fluorite-structured BaF2(111) with a Zn(0001) overlayer was studied in ML-r2SCAN+rVV10 (remark: this method failed a lab check), where its ideal work of separation (W_sep) equals 0.39 J/m2.

TiN(001) on CoSi(001) (FeSi structure) was studied in ML-r2SCAN+rVV10 (remark: this method failed a lab check), where its ideal work of separation (W_sep) equals 2.02 J/m2.

rock salt-structured NaF(110) with a Ni(111) overlayer was studied in ML-r2SCAN+rVV10 (remark: this method failed a lab check), where its ideal work of separation (W_sep) equals 0.63 J/m2.

Within ML-r2SCAN+rVV10, Hf-terminated orthorhombic perovskite-structured SrHfO3(101) with an AgMg(110) overlayer (remark: this method failed a lab check) is found to have an ideal work of separation (W_sep) of 1.21 J/m2.

Within ML-r2SCAN+rVV10, Sn-terminated orthorhombic perovskite-structured SrSnO3(010) with a Co(0001) overlayer (remark: this method failed a lab check) is found to have an ideal work of separation (W_sep) of 2.02 J/m2.

Sr-terminated orthorhombic perovskite-structured SrSnO3(010) with an Al(001) overlayer was studied in ML-r2SCAN+rVV10 (remark: this method failed a lab check), where its ideal work of separation (W_sep) equals 1.07 J/m2.

anti-rutile-structured Ti2N(101) with an Ir(111) overlayer was studied in ML-r2SCAN+rVV10 (remark: this method failed a lab check), where its ideal work of separation (W_sep) equals 4.34 J/m2.

Within ML-r2SCAN+rVV10, olivine-structured BeAl2O4(100) with a Ta(110) overlayer (remark: this method failed a lab check) is found to have an ideal work of separation (W_sep) of 2.05 J/m2.

Mo-terminated tungsten carbide-structured MoC(0001) with a Rh(001) overlayer was studied in ML-r2SCAN+rVV10 (remark: this method failed a lab check), where its ideal work of separation (W_sep) equals 5.89 J/m2.

Ti-terminated Mn5Si3-structured Ti5Si3(10−11) with a Cu3Au(111) overlayer was studied in ML-r2SCAN+rVV10 (remark: this method failed a lab check), where its ideal work of separation (W_sep) equals 3.21 J/m2.

MoSi-terminated A15-structured Mo3Si(001) with a Pt(001) overlayer was studied in ML-r2SCAN+rVV10 (remark: this method failed a lab check), where its ideal work of separation (W_sep) equals 4.99 J/m2.

Within ML-r2SCAN+rVV10, rock salt-structured TiC(110) with a Cu3Au(111) overlayer (remark: this method failed a lab check) is found to have an ideal work of separation (W_sep) of 3.31 J/m2.

Ce(111) on Sr-ended SrHfO3(101) (orthorhombic perovskite structure) was studied in ML-r2SCAN+rVV10 (remark: this method failed a lab check), where its ideal work of separation (W_sep) equals 1.27 J/m2.

Within ML-r2SCAN+rVV10, TiSi-terminated Mn5Si3-structured Ti5Si3(0001) with an Ag(001) overlayer (remark: this method failed a lab check) is found to have an ideal work of separation (W_sep) of 2.26 J/m2.

rock salt-structured TiN(110) with a CuAu(101) overlayer was studied in ML-r2SCAN+rVV10 (remark: this method failed a lab check), where its ideal work of separation (W_sep) equals 2.51 J/m2.

Al-terminated 211 MAX-structured Ti2AlC(0001) with an In(101) overlayer was studied in ML-r2SCAN+rVV10 (remark: this method failed a lab check), where its ideal work of separation (W_sep) equals 1.49 J/m2.